Rough figures, taken from calculations and perturbed at random.

Entry for a largely disordered Ti3Be electrode on amorphous HfO2 (remark: a learned potential made the glass; doubtful): approximate r2SCAN with HSE06 band edges p-type barrier height = 4.63 eV.
What does approximate r2SCAN+rVV10 with HSE06 band edges give for the hole barrier from Si3Ge into Cu2HgGeS4 of the tetragonal Si3Ge(110) [diamond structure (100)]/tetragonal Cu2HgGeS4(001) interface? about 0.0 eV.
Here the segregation energy per defect for a Σ9(221) coincidence-site-lattice boundary in cobalt hosting sulfur in interstitial cavity no. 1 is given by approximate r2SCAN as -0.9 eV.
The entry for the (Sn(Zn)–F(O)) defect complex in wurtzite ZnO records the approximate HSE06 trap depth Ec − Et (+3/+1) as 0.81 eV.
Method: approximate r2SCAN+rVV10 with HSE06 band edges; property: p-type barrier height; structure: a tetragonal SrNb4O6(001)/cubic HfO2(111) Schottky contact (remark: this method failed a lab check: a barrier's change between two metals on one substrate); value: 3.9 eV.
For the ΔEm for 3D migration of Ga-vacancy-assisted migration of Ga-site Sn in zinc blende GaP (doubly negative), approximate r2SCAN yields about 2.34 eV.
The value we adopt for the approximate r2SCAN trap level Et − Ev (+2/0) of the (V(P)–Zn(Ga)) defect complex in zinc blende GaP (F-43m, no. 216) is about 0.21 eV.
Q: What is the approximate HSE06 highest TS energy among impurity hops for Zr-vacancy-assisted migration of Zr-site Sn in monoclinic ZrO2 (net charge -4)? A: about 2.4 eV.
